Properties predicted by machine learning for possibly hypothetical materials.

Formula	Symmetry	System	Method	Remark	Result
C8H20N6O4S2	P-1	C migration by the vacancy mechanism, charge: 3, path: the easiest	ML-r2SCAN on a learned potential's paths	-	migration barrier 1.08 eV
Pd3Cu4Si4	Immm	(017) surface	ML-r²SCAN	-	surface energy γ 1.12 J/m²
H-terminated diamond(110) covered by TiPt₈	-	-	ML-r²SCAN	-	interfacial energy σ 0.79 J/m²
Cs₂TiS₃	#15	(201̄) face	ML-r²SCAN	-	ionization potential 4.32 eV
LiPd(0001)/Ba₃Nb₂O₈(011̄5) Schottky contact, fit 2	-	-	ML-r2SCAN+rVV10 with HSE06 band edges	this method failed a lab check	Ec − EF at the interface 1.45 eV
ZrTiMo₂C₄	#29	neutral C vacancy (V_C), C-rich	ML-r²SCAN	-	defect formation energy 0.40 eV
SrF₂(111) on InGaP₂(100) [zincblende (110)]	-	-	ML-r2SCAN+rVV10 with HSE06 band edges	-	valence band step from InGaP₂ to SrF₂ -5.34 eV
a-In₁₁Ge₈Te₄₃Se₃₈	-	-	ML-r2SCAN+rVV10	a learned potential made the glass	formation energy per atom (E_form) -0.12 eV per atom
GaSb(001) covered by NbRh	-	-	ML-r²SCAN	-	interfacial energy σ 0.47 J/m²
AlN(101̄0) on Sr₂TiO₄(001)	-	-	ML-r2SCAN+rVV10 with HSE06 band edges	-	valence band step from Sr₂TiO₄ to AlN 1.41 eV
HfO2	P21/c	C on O's site	ML-PBE0	further charges may be stable	E(+/0) - E_VBM 3.26 eV
PtSi₂₃O₄₈	#65	-	ML-r²SCAN	-	CBM effective mass 6.3 m0
CuGaS₂	#122	S vacancy (V_S)	ML-r2SCAN with HSE06 band edges	further charges may be stable	E(0/−) - E_VBM 1.69 eV
Zr₅Bi₃	#62	-	ML-PBEsol	-	room-temperature resistivity 156 micro-ohm cm
Ge/Si0.15625Ge0.75Sn0.09375 on Si(110)	-	-	ML-HSE06+SOC	this method failed a lab check	valence band step from Si₀.₁₅₆₂₅Ge₀.₇₅Sn₀.₀₉₃₇₅ to Ge -0.03 eV
SiO₂/Ru interface	-	-	ML-r²SCAN	a learned potential made the glass; this method failed a lab check	effective gate work function φm,eff 4.39 eV
Sr₂La₃Ni₅C₈	#67	(221) face	ML-r²SCAN	-	surface energy γ 1.06 J/m²
Mg₅In₂₀Te₃P₂₀Se₂	#141	-	ML-r2SCAN+rVV10	-	r2SCAN-BTE orientationally averaged lattice thermal conductivity at 300 K in the isotopically pure limit 6.7 W/m-K
AlSb₀.₈₇₅P₀.₁₂₅/ZnTe, strained to Ge (110)	-	-	ML-HSE06+SOC	this method failed a lab check	conduction band step from AlP₀.₁₂₅Sb₀.₈₇₅ to ZnTe 0.54 eV
a-As₁₆Se₃₉S₄₅	-	-	ML-r2SCAN+rVV10	a learned potential made the glass	Young's modulus E 11.4 GPa
half-Heusler LiBeAs	-	Be_Li + Li_Be antisite pair, charge: 0	ML-r²SCAN	-	formation energy of a close antisite pair 0.75 eV
Sb₂S₃(100) on SrN₂O₆(100)	-	-	ML-r2SCAN+rVV10 with HSE06 band edges	-	valence band step from SrN₂O₆ to Sb₂S₃ 3.52 eV
MgTaNbO₆	#163	-	ML-r²SCAN	-	heat of formation -3.00 eV per atom
Ga₀.₃₁₂₅In₀.₆₈₇₅As/GaSb, strained to In₀.₃₇₅Ga₀.₆₂₅Sb (001)	-	-	ML-HSE06+SOC	this method failed a lab check	valence band step from GaSb to In₀.₆₈₇₅Ga₀.₃₁₂₅As -0.36 eV